Estimated by a model fitted to DFT

When Rh(111) on fluorite-structured SrF2(111) is calculated with surrogate r²SCAN+rVV10 (remark: this method failed a lab check: a work of adhesion's change between two substrates), the work of separation W_sep is 0.64 J/m2.
When tetragonal Bi2O2Se(103) on a rhombohedral AlF3(11-20) substrate is calculated with surrogate r²SCAN+rVV10, the work of separation W_sep is 0.62 J/m2.